Estimated by a model fitted to DFT

When a complex of Re replacing an Al atom and a Li_i interstitial in alpha-Al2O3 [R-3c] is calculated with ML-estimated HSE06 (remark: shallow levels aren't counted), the +2/+1 level, VBM-referenced is 4.12 eV. We ran ML-predicted HSE06 on Ca substituting for Al adjacent to vanadium in an interstitial position in 2H-aluminum nitride and found that its binding energy (positive if they attract) (Fermi level at the conduction band's bottom) is 0.3 eV. We ran surrogate HSE06 on the N_O-Na_i pair in monoclinic HfO2 (remark: shallow levels aren't counted) and found that its E(0/-2) − E_VBM is 5.68 eV. When a complex of F substituting for C and a Fe atom at an interstitial site in 4H-SiC [P63mc] is calculated with surrogate HSE06, the neutral complex dissociation energy is 1.96 eV. We ran ML-predicted HSE06 on substitutional Mg on the B site paired with Sn on the B sublattice at nearest-neighbour distance in zinc-blende BN and found that its charge-conserving binding energy for Mg_B(0) + Sn_B(+1) → Mg_B–Sn_B(+1) is 0.49 eV. We ran surrogate HSE06 on a complex of substitutional Nb on the Ga site and Ge substituting for Ga at nearest-neighbour separation in wurtzite GaN [P63mc] and found that its binding energy evaluated at the conduction band's bottom is 0.08 eV. When the first-neighbour pair formed by the F_O substitutional defect and In on the Zr sublattice in monoclinic ZrO2 [P21/c] is calculated with ML-predicted HSE06, the binding energy for F_O(+1) + In_Zr(0) → F_O–In_Zr(+1) is 0.23 eV. We ran surrogate HSE06 hybrid DFT on a defect pair of substitutional Sn and substitutional vanadium in α-Ge and found that its binding energy of the complex (Fermi level at the valence band maximum, positive if bound) is 0.17 eV. When the nearest-neighbour configuration of an empty Si lattice site and a single Mg atom replacing Si in α-quartz SiO2 is calculated with ML-predicted HSE06 (remark: shallow levels aren't counted), the E_C − ε(+1/0) is 6.73 eV. When the C_O-Be_i complex in orthorhombic Si2N2O is calculated with ML-HSE06, the complex binding energy, C_O(-1) + Be_i(+2) → C_O–Be_i(+1) is 3.15 eV. When the nearest-neighbour configuration of S on the Si sublattice and the Be interstitial in Si-I is calculated with ML-HSE06, the binding energy (attraction positive) for S_Si(+2) + Be_i(0) → S_Si–Be_i(+2) is 0.96 eV. We ran ML-estimated HSE06 on N at a site normally held by As paired with the Mo_Ga substitutional defect at nearest-neighbour distance in zinc-blende GaAs [F-43m] and found that its binding energy (positive if they attract) (Mo_Ga(0) + N_As(0) → Mo_Ga–N_As(0)) is 0.45 eV.